Ba8Ag2Ge [P-1]; ML-r²SCAN; E$_{f}$ -0.20 eV/atom
orthorhombic SbCo$_{2}$Se$_{5}$ [Pbam]; ML-r2SCAN+U; bulk modulus B 62 GPa
Zr3N4 [P21/c]; ML-r²SCAN; E$_{f}$ -1.79 eV/atom
orthorhombic Er$_{2}$Co$_{3}$Ga$_{5}$ [Ibam]; ML-r²SCAN; E$_{f}$ -0.48 eV/atom